Surrogate-model predictions

1. F-43m BeSe(110) on C2/m Ga2O3(100): ML-r2SCAN+rVV10 work per unit area to separate the interface into two free surfaces 0.3 J m-2
2. I4/mmm Na2HgO2(001) covered by Im-3m Mo(100): ML-r2SCAN+rVV10 (remark: this method failed a lab check: work of separation) work per unit area to separate the interface into two free surfaces 2.8 J m-2
3. F-43m InAs(100) covered by I4/mmm TaNi2(112): ML-r2SCAN+rVV10 (remark: this method failed a lab check: work of separation) work per unit area to separate the interface into two free surfaces 3.3 J m-2
4. P2_13 RuSi(110) covered by Cmcm La3TaO7(001): ML-r2SCAN+rVV10 work per unit area to separate the interface into two free surfaces 1.6 J m-2
5. Pm-3n V3Si(111) covered by Pm-3m YPt3(111): ML-r2SCAN+rVV10 work per unit area to separate the interface into two free surfaces 4.1 J m-2
6. Pm-3m NbIr3(100) covered by Fd-3m ZrW2(110): ML-r2SCAN+rVV10 work per unit area to separate the interface into two free surfaces 5.5 J m-2
7. Fm-3m Ag(100) covered by P6_3/mcm Zr5Al3C(0001): ML-r2SCAN+rVV10 work per unit area to separate the interface into two free surfaces 2.6 J m-2
8. Pm-3m AuZn(111) covered by P6_3/mmc Zn(0001): ML-r2SCAN+rVV10 work per unit area to separate the interface into two free surfaces 1.9 J m-2
9. Pm-3m TiRe(100) on P4/mbm Hf3Ge2(110): ML-r2SCAN+rVV10 work per unit area to separate the interface into two free surfaces 5.4 J m-2
10. Pnma BaSi2O5(100) covered by I4/mmm MoSi2(101): ML-r2SCAN+rVV10 (remark: this method failed a lab check: work of separation) work per unit area to separate the interface into two free surfaces 0.3 J m-2
11. Pt(001) on C(001) (diamond structure): ML-r2SCAN+rVV10 (remark: this method failed its lab check) reversible work per unit area to separate the interface into two free surfaces 3.6 J m-2
12. R-3m Bi2Te2Se(0001) covered by R-3m Bi2GeTe4(0001): ML-r2SCAN+rVV10 work per unit area to separate the interface into two free surfaces 0.3 J m-2
13. P-3m1 Ni2In3(01-11) covered by Fm-3m LaBi(100): ML-r2SCAN+rVV10 work per unit area to separate the interface into two free surfaces 1.2 J m-2
14. Pmmn Cu3Al(001) covered by I4/mcm Hf2Si(101): ML-r2SCAN+rVV10 work per unit area to separate the interface into two free surfaces 3.4 J m-2
15. Pm-3n Nb3Te(110) on P63/mmc Ti2GaC(0001): ML-r2SCAN+rVV10 work per unit area to separate the interface into two free surfaces 3.9 J m-2
16. Pmmn TaNi3(010) on P213 CoSi(110): ML-r2SCAN+rVV10 work per unit area to separate the interface into two free surfaces 4.5 J m-2